Learned estimates of DFT results for real and hypothetical materials.

[ML-DFT-HSE06] MgZr2O5 [C2/m]: ε_inf = 3.57
[ML-DFT-r2SCAN] a-SiO2/Lu3Mo interface (remark: a learned potential made the glass): work of separation W_sep without relaxation = 3.11 J m⁻²
[ML-DFT-HSE06] NiNb3O8 [P1, no. 1]: ε_inf = 6.28
[an ML model of a learned potential] glassy 58.7Al2O3-24.8SrO-6.6Ta2O5-9.9SiO2 (mol%): ρ_mass = 3.67 g cm⁻³
[ML-r²SCAN+U] MgNb7Bi7AsO32 [P1, no. 1]: compression modulus = 117 GPa
[ML-r²SCAN with HSE06's shift] glassy 88.7Al2O3-11.3PbO (mol%) (remark: a learned potential made the glass; this method failed a lab check): predicted Tauc-plot optical bandgap = 4.91 eV
[ML-DFT-r2SCAN] a-HfO2/CaPt interface, with 4.5 interfacial O atoms per nm² (remark: a learned potential made the glass): work of separation W_sep without relaxation = 3.15 J m⁻²
[ML-DFT-r2SCAN] ordered Ba0.25Ca0.75Se [P4/mmm, no. 123]: E_f = -2.25 eV/atom
[ML-r²SCAN+rVV10 with HSE06 band edges] F-43m CdSe(110) on I4/mmm SrO2(001): valence band offset ΔEv (positive if lower in the substrate) = 0.41 eV
[an ML model of a dielectric-dependent hybrid+SOC] β-Al1.25In0.5Ga0.25O3–β-Al1.5In0.25Ga0.25O3 heterointerface (substrate: β-Al0.5Ga1.5O3(−201)) (remark: this method failed a lab check): conduction band offset ΔEc (positive if lower in the first layer) = 0.42 eV
[ML-r²SCAN with hybrid band edges] amorphous Y0.7Zr0.3O1.41N0.16 on InAlAs2 (remark: a learned potential made the glass; this method failed a lab check): CBO (insulator relative to the semiconductor) = 1.59 eV
[ML-DFT-HSE06] GaP [P63mc, no. 186], (10-10) slab, from the bulk band edges: valence band maximum below the vacuum level = 5.58 eV
[ML-DFT-r2SCAN] Y5AlGaPt5Rh4 [I4/mcm, no. 140]: plasma energy ħω_p = 2.87 eV
[ML-RPBE] BaSr2NiGe6 [P222, no. 16], (100) slab: CO adsorption energy (RPBE) = -0.92 eV
[ML-r²SCAN+U] YAl2O5 [P-1, no. 2]: compression modulus = 166 GPa
[ML-r²SCAN+rVV10] glassy 47.5La2O3-19.2Nb2O5-33.3HfO2 (mol%) (remark: a learned potential made the glass): energy of formation from the elements = -3.58 eV/atom
[ML-r²SCAN+rVV10] CuZn(110) on HfSiO4(101) (zircon structure) (remark: this method failed a lab check): work of separation W_sep = 1.11 J m⁻²
[ML-DFT-HSE06] CoHfF6 [C2/m]: ε_inf = 2.11
[ML-DFT-r2SCAN] Ti2TaIr3 [Pmma, no. 51]: modulus of rigidity = 99 GPa
[ML-DFT-r2SCAN] a-Al2O3/crystalline LaC interface, with 7 interfacial O atoms per nm² (remark: a learned potential made the glass; this method failed a lab check): EWF = 3.37 eV
[ML-r²SCAN+rVV10 with HSE06 band edges] F-43m CdTe(110) with a P42/mnm RuO2(101) overlayer (remark: this method failed a lab check): n-type barrier height = 0.55 eV
[ML-RPBE] YMo2Si [Cmcm, no. 63], (100) slab: O adsorption energy (RPBE) = -2.44 eV
[ML-DFT-r2SCAN] CaSc5Zn4 [P4/mmm, no. 123], Ca/Sc site exchange, charge: 0: close anti-site pair energy = 0.27 eV
[ML-DFT-r2SCAN] Mo32SeS63 [P3m1, no. 156]: isotopically pure average lattice thermal conductivity at room temperature (r2SCAN, BTE) = 38 W/m-K